Surrogate-model predictions

Q: What does ML-estimated HSE06 hybrid DFT give for a complex of a Na interstitial defect and Hf-site Al in o-hafnium oxide (Pca2_1)?
A: The E_bind (> 0 is attractive) for Fermi level at the host's own trapped hole's level is 0.39 eV.